{"formula": "TlZnCoO4", "sg": "R3m", "case": "(11-20) surface", "xc": "ML-DFT (r2SCAN)", "ionization potential [eV]": 5.59}
{"formula": "MgIn3GeN5", "sg": "C2221", "case": "(101) surface", "xc": "ML-DFT (r2SCAN)", "ionization potential [eV]": 5.20}
{"formula": "cubic strontium samarium oxide", "sg": "Fd-3m", "case": "(100) face", "xc": "ML-r²SCAN+rVV10", "remark": "4f levels left out", "ionization potential [eV]": 4.40}
{"formula": "monoclinic As2GaNa3", "sg": "C2/c", "case": "(11-1) face", "xc": "ML-DFT (r2SCAN)", "ionization potential [eV]": 3.39}
{"formula": "orthorhombic AgMgRbSe2", "sg": "Cmme", "case": "(100) face", "xc": "ML-r²SCAN+rVV10", "ionization potential [eV]": 4.87}
{"formula": "tetragonal Li2PbS4Si", "sg": "I-42m", "case": "(101) face", "xc": "ML-r²SCAN+rVV10", "ionization potential [eV]": 5.51}
{"formula": "triclinic C17H19N", "sg": "P-1", "case": "(010) face", "xc": "ML-DFT (r2SCAN)", "ionization potential [eV]": 4.86}
{"formula": "triclinic Ag3Ba4O11SbSc2", "sg": "P1", "case": "(122) face", "xc": "ML-DFT (r2SCAN)", "ionization potential [eV]": 4.36}
{"formula": "rhombohedral Br6CeMg", "sg": "R-3", "case": "(10-11) face", "xc": "ML-r²SCAN+rVV10", "ionization potential [eV]": 7.47}
{"formula": "triclinic BeMo2N4Zn", "sg": "P-1", "case": "(011) face", "xc": "ML-DFT (r2SCAN)", "ionization potential [eV]": 4.02}
{"formula": "cubic CGe4O6", "sg": "F-43m", "case": "(110) face", "xc": "ML-DFT (r2SCAN)", "ionization potential [eV]": 6.79}
{"formula": "cubic ordered SnTe0.25Se0.75", "sg": "P213", "case": "(100) face", "xc": "ML-r²SCAN+rVV10", "ionization potential [eV]": 4.87}
{"formula": "Ca3SiO", "sg": "Pm-3m", "case": "(110) surface", "xc": "ML-DFT (r2SCAN)", "ionization potential [eV]": 1.71}
{"formula": "monoclinic AcK2O12Pu3", "sg": "C2/m", "case": "(001) face", "xc": "ML-DFT (r2SCAN)", "ionization potential [eV]": 5.10}
{"formula": "trigonal N2Nd6O7", "sg": "P-3m1", "case": "(0001) face", "xc": "ML-DFT (r2SCAN)", "remark": "4f levels left out", "ionization potential [eV]": 4.70}
{"formula": "Ba3S2As4", "sg": "C2/c", "case": "(001) surface", "xc": "ML-r²SCAN+rVV10", "ionization potential [eV]": 3.80}
{"formula": "trigonal BaMnO6W", "sg": "P312", "case": "(0001) face", "xc": "ML-r²SCAN+U", "ionization potential [eV]": 3.93}
{"formula": "YbIG (Fe5O12Yb3)", "case": "(110) face", "xc": "ML-r²SCAN+rVV10", "ionization potential [eV]": 5.30}
{"formula": "Co2InAlO6", "sg": "R3", "case": "(10-10) surface", "xc": "ML-r²SCAN+U", "ionization potential [eV]": 5.92}
{"formula": "CaMnHgP2", "sg": "P2/m", "case": "(11-1) surface", "xc": "ML-DFT (r2SCAN)", "ionization potential [eV]": 4.11}
{"formula": "BaSrCaH2S2", "sg": "I4mm", "case": "(110) surface", "xc": "ML-DFT (r2SCAN)", "ionization potential [eV]": 4.80}
{"formula": "monoclinic BiS6Y3", "sg": "P21/m", "case": "(101) face", "xc": "ML-r²SCAN+rVV10", "ionization potential [eV]": 5.70}
{"formula": "tetragonal GdN4NaSn2", "sg": "I-4", "case": "(100) face", "xc": "ML-DFT (r2SCAN)", "ionization potential [eV]": 4.02}
{"formula": "monoclinic GeK2SSnSrTe4", "sg": "P2/c", "case": "(100) face", "xc": "ML-r²SCAN+rVV10", "ionization potential [eV]": 4.42}